Estimated by a model fitted to DFT

Fe4N(100) [Pm-3m] covered by TiN(100) [Fm-3m] by surrogate r²SCAN+rVV10 -> W_sep 3.19 J m-2